Crystal; Symmetry; System; Theory; Remark; Result
LaMnAsO6; P312; -; ML-r2SCAN+U shifted to the HSE06 gap; -; real part of the refractive index for E ∥ c at 589 nm 2.11
La2P6Se9S9; P-1; -; ML-DFT (r2SCAN); -; hole DOS mass m_dh 3.76 m_0
Ca2Au4Ga3Ge; P-4m2; -; ML-DFT (r2SCAN); -; imaginary part of the interband dielectric function at 0.75 eV 56
Y8Zn15Ni4Pd3; P63/mmc; -; ML-DFT (r2SCAN); -; imaginary part of the interband dielectric function at 2 eV 17.6
Ca4P2O(001) with a Ni3Sn4(100) overlayer; -; -; ML-r2SCAN+rVV10; -; dipole-induced potential shift at the interface 1.71 eV
Ba6InN5; Pnna; -; ML-DFT (r2SCAN); -; highest infrared-active longitudinal optical mode frequency 527 cm⁻¹
Sc3HfAu4; Pmmm; -; ML-DFT (r2SCAN); -; wavelength at the reflectance minimum 474 nm
Sr2Eu(VO4)2; R-3m; -; ML-DFT (r2SCAN); -; imaginary part of the interband dielectric function at 0.5 eV 2.63
Ni2InAs; Pmmn; -; ML-DFT (r2SCAN); -; real part of the dielectric function at 633 nm -3.9
W5Ru4Cu; P4/mmm; -; ML-DFT (r2SCAN); -; Debye characteristic temperature 388 K
cadmium(II) sulfide; F-43m; Cd on the S site, under the most favorable growth conditions for the defect; ML-r2SCAN with HSE06 band edges; further charges may be stable; E_f(q = +1, E_F = E_VBM) 0.80 eV
NiPd3P; C2/c; -; ML-DFT (r2SCAN); -; spin polarization at the Fermi level -10 %
thortveitite-type cadmium pyrovanadate; -; -; ML-hybrid DFT (HSE06); -; predicted direct gap E_g^dir 4.13 eV
Pt2Ga3 contact on AlN(000-1); -; -; ML-r2SCAN with HSE06 band edges; this method failed a lab check; hole Schottky barrier 2.82 eV
Hf3CrRh2; P4/mmm; -; ML-DFT (r2SCAN); -; ħω_p (intraband, unscreened) 4.14 eV
CaCoIrP2; I-4m2; -; ML-DFT (r2SCAN); -; magnetic transition temperature from mean-field theory (MFT) 322 K